Surrogate-model predictions

estimated r²SCAN+rVV10 gives P4/mmm FePt(001) on P41212 SiO2(100) (remark: this method failed a lab check: work of separation) a work of separation (WoS) of 2.44 J/m².

estimated r²SCAN+rVV10 predicts that LaMg2 (100) (Fd-3m) deposited on VNi3 (001) (I4/mmm) has a work of separation (WoS) of 2.95 J/m².

estimated r²SCAN+rVV10 predicts that PtTe2 (0001) (P-3m1) deposited on NbB2 (0001) (P6/mmm) has a work of separation (WoS) of 2.33 J/m².

estimated r²SCAN+rVV10 gives Fm-3m Pt(110) on Pnma CaSnO3(001) (remark: this method failed a lab check: work of separation) a work of separation (WoS) of 2.25 J/m².

estimated r²SCAN+rVV10 predicts that Ti (0001) on a Si3N4 (10−10) (α-silicon nitride structure) substrate (remark: this method failed its lab check) has an interfacial cleavage energy of 3.93 J/m².

estimated r²SCAN+rVV10 gives TiSe2 (0001) (P-3m1) deposited on Ti (10-10) (P63/mmc) a work of separation (WoS) of 2.62 J/m².

estimated r²SCAN+rVV10 gives ZnS (110) (F-43m) deposited on GeTe (11-20) (R3m) a work of separation (WoS) of 0.28 J/m².

estimated r²SCAN+rVV10 gives Fm-3m K2O(111) on Pnma TlF3(101) a work of separation (WoS) of 1.81 J/m².

estimated r²SCAN+rVV10 predicts that ZnAl2O4 (100) (Fd-3m) deposited on Ba2ZnO3 (001) (C2/c) has a work of separation (WoS) of 2.41 J/m².

estimated r²SCAN+rVV10 predicts that R-3c NaNO3(10-14) on I4/mmm Ba4Sb2O(001) has a work of separation (WoS) of 0.48 J/m².

estimated r²SCAN+rVV10 predicts that Cu3Sn (100) (Pmmn) deposited on AgScO2 (0001) (R-3m) (remark: this method failed a lab check: work of separation) has a work of separation (WoS) of 1.9 J/m².

estimated r²SCAN+rVV10 predicts that Pnma CoB(001) on P63/mmc Tc(10-10) has a work of separation (WoS) of 5.05 J/m².

estimated r²SCAN+rVV10 gives HfTe2 (0001) (P-3m1) deposited on SiGe (110) (F-43m) (remark: this method failed a lab check: work of separation) a work of separation (WoS) of 0.32 J/m².

estimated r²SCAN+rVV10 predicts that HfSiS (001) (P4/nmm) deposited on Ag2ZnSnS4 (001) (I-42m) (remark: this method failed a lab check: work of separation) has a work of separation (WoS) of 0.41 J/m².

estimated r²SCAN+rVV10 gives Mo5Si3 (110) (I4/mcm) deposited on ScPd3 (110) (Pm-3m) a work of separation (WoS) of 3.83 J/m².

estimated r²SCAN+rVV10 gives CuAl2 (211) (I4/mcm) deposited on HfSiS (001) (P4/nmm) a work of separation (WoS) of 0.73 J/m².

estimated r²SCAN+rVV10 predicts that Ti2AlC (0001) (P63/mmc) deposited on TaP (103) (I41md) has a work of separation (WoS) of 4.25 J/m².

estimated r²SCAN+rVV10 predicts that Y2C3 (100) (I-43d) deposited on WN (10-10) (P-6m2) has a work of separation (WoS) of 2.12 J/m².

estimated r²SCAN+rVV10 predicts that CuAlO2 (10-10) (P63/mmc) deposited on RbF (100) (Fm-3m) has a work of separation (WoS) of 0.28 J/m².

estimated r²SCAN+rVV10 predicts that Fm-3m Ag(111) on P213 PtAl(110) has a work of separation (WoS) of 2.25 J/m².

estimated r²SCAN+rVV10 predicts that Cu3VSe4 (110) (P-43m) deposited on Li2S (110) (Fm-3m) has a work of separation (WoS) of 0.75 J/m².

estimated r²SCAN+rVV10 predicts that TiW (111) (Fd-3m) [bcc (111)] deposited on YSi (010) (Cmcm) has a work of separation (WoS) of 3.26 J/m².

estimated r²SCAN+rVV10 predicts that IrGe4 (10-10) (P3121) deposited on GaSe (0001) (P63/mmc) (remark: this method failed a lab check: work of separation) has a work of separation (WoS) of 0.49 J/m².

estimated r²SCAN+rVV10 gives TbZn (100) (Pm-3m) deposited on W2C (010) (Pbcn) a work of separation (WoS) of 4.16 J/m².

estimated r²SCAN+rVV10 predicts that SrS2 (001) (I4/mcm) deposited on YInO3 (10-10) (P63cm) has a work of separation (WoS) of 0.71 J/m².

estimated r²SCAN+rVV10 gives GeTe (11-20) (R3m) deposited on ZrCoBi (110) (F-43m) a work of separation (WoS) of 1.84 J/m².

estimated r²SCAN+rVV10 predicts that Ir2P (110) (Fm-3m) deposited on PrCd (111) (Pm-3m) has a work of separation (WoS) of 3.38 J/m².

estimated r²SCAN+rVV10 gives ScPd3 (100) (Pm-3m) deposited on IrO2 (110) (P42/mnm) a work of separation (WoS) of 3.85 J/m².

estimated r²SCAN+rVV10 predicts that TiAl (101) (P4/mmm) deposited on CaCl2 (110) (Pnnm) (remark: this method failed a lab check: work of separation) has a work of separation (WoS) of 0.58 J/m².

estimated r²SCAN+rVV10 predicts that HfC (100) (Fm-3m) deposited on MgO2H2 (0001) (P-3m1) (remark: this method failed a lab check: work of separation) has a work of separation (WoS) of 0.6 J/m².

estimated r²SCAN+rVV10 predicts that Fe3Al2Si4 (021) (Cmcm) deposited on Ru (0001) (P63/mmc) has a work of separation (WoS) of 4.81 J/m².

estimated r²SCAN+rVV10 predicts that Ag (100) (Fm-3m) deposited on Pd2B (101) (Pnnm) has a work of separation (WoS) of 2.42 J/m².